A fitted model's guesses for known or invented materials (not calculations).

We ran ML-DFT (r2SCAN) on Zn2Sn3Sb2O13 (space group P-1) and found that its valence-band hole effective mass is 3.7 m_e. When Rb2Os4O9 (space group P42/m) is calculated with ML-r2SCAN+U, the valence-band hole effective mass is 5.1 m_e. We ran ML-r2SCAN+rVV10 on CdMgLiNaSb2 (space group C2) and found that its valence-band hole effective mass is 0.43 m_e. We ran ML-DFT (r2SCAN) on SnZn4S6 (space group Cc) and found that its valence-band hole effective mass is 1.02 m_e. When CrFeLi4Te2O12 (space group Cm) is calculated with ML-r2SCAN+U, the valence-band hole effective mass is 4.6 m_e. We ran ML-r2SCAN+rVV10 on Ga2SrBa2N4 (space group C2/m) and found that its valence-band hole effective mass is 1.43 m_e. We ran ML-r2SCAN+rVV10 on InMoO6 (space group C2/c) and found that its valence-band hole effective mass is 13.5 m_e. We ran ML-DFT (r2SCAN) on Ni2TiGe2O8 (space group P-1) and found that its valence-band hole effective mass is 5.6 m_e.